Estimates, from a fitted model

Table. ML-estimated lattice component of the thermal conductivity [W/mK].
HoMgTe is 3.1
FeTeAs2 is 4.5
AlGeTe3 is 1.5
Ag4As3Eu is 0.75